Q: What does ML-r2SCAN with hybrid band edges give for 3C-SiC covered by a-Y0.9Al0.1O1.5 (remark: a learned potential made the glass; this method failed a lab check)?
A: The conduction band discontinuity (Y0.9Al0.1O1.5 relative to 3C-SiC) is 2.79 eV.

Q: What does ML-r2SCAN and r2SCAN+rVV10 give for SeSr [No. 221]?
A: The high-frequency relative permittivity is 5.95.

Q: What does ML-r2SCAN+rVV10 give for an In(101)/V-terminated cubic perovskite-type SrVO3(001) stack (remark: this method failed a lab check)?
A: The work of separation W_sep is 0.81 J m⁻².

Q: What does ML-PBE0 give for interstitial H in Ge3N4 [P63/m] (remark: further charges may be stable)?
A: The (+/0) defect level above the top of the valence band is 3.61 eV.

Task: estimate the ML-r2SCAN+rVV10 result for Bi3O4I [P2/c].
Answer: E_form -1.26 eV per atom

Task: estimate the ML-r2SCAN+rVV10 result for an In(101)/SiC(11−20) (4H type) stack (remark: this method failed a lab check).
Answer: work of separation W_sep 1.65 J m⁻²

Q: What does ML-r2SCAN+rVV10 give for amorphous Zr91Na9 oxide (remark: a learned potential made the glass)?
A: The density is 5.32 g/cm³.

Task: estimate the ML-r2SCAN+rVV10 with HSE06 band edges result for ZnGeAs2(110) on a CuGaS2(101) substrate.
Answer: valence-band offset (ZnGeAs2 minus CuGaS2) 0.68 eV

Q: What does ML-r2SCAN with hybrid band edges give for GaN covered by a-Ti0.9Sn0.1O2 (remark: a learned potential made the glass; this method failed a lab check)?
A: The conduction band discontinuity (Ti0.9Sn0.1O2 relative to GaN) is 0.52 eV.

Q: What does ML-DFT (r2SCAN) give for a neutral Sn vacancy in Fe2Sn4Y3 [No. 2] (Sn-rich)?
A: The formation energy is 1.55 eV.

Task: estimate the ML-r2SCAN+rVV10 with HSE06 band edges result for a Pb(001)/rutile-type SnO2(101) stack.
Answer: n-type Schottky barrier -0.25 eV

Task: estimate the ML-DFT (PBEsol) result for BiNNi3 [No. 63].
Answer: bulk elastic modulus 153 GPa